# ML estimates for possibly hypothetical materials

ML-r2SCAN+rVV10 with HSE06 band edges run on Pnma LaInO3(110) on R-3m SrCN2(01-12) finished: valence band offset Ev(film) − Ev(substrate) = -0.89 eV
ML-RPBE run on (130)-oriented ThMn2Co3 surface in Pmn2_1 finished: DFT-RPBE adsorption energy E_ads of N = -1.59 eV
ML-HSE06 on a learned potential's paths run on Mg2Cd4Te2Se3S in P-3m1, Se vacancy hopping, ion charge: 1, path: the easiest finished: migration barrier = 1.30 eV
ML-r2SCAN+rVV10 run on TiSi2 (001) (C54 type) with a CuPd (110) overlayer (remark: this method failed a lab check) finished: ideal work of separation = 3.85 J m⁻²
ML-r²SCAN run on Nd4Si2O7S3 in I4_1/amd finished: K0 = 114 GPa
ML-HSE run on C22H16Cd3N30Sn6 in P-1 finished: predicted bandgap = 3.49 eV
ML-r²SCAN run on amorphous Si84Ti16 oxynitride with 28% N (remark: a learned potential made the glass) finished: formation energy per atom = -2.33 eV/atom
ML-r²SCAN run on Nd2HfZrSi3Ni2 in R3m finished: resistivity ρ at 300 K = 73 uOhm cm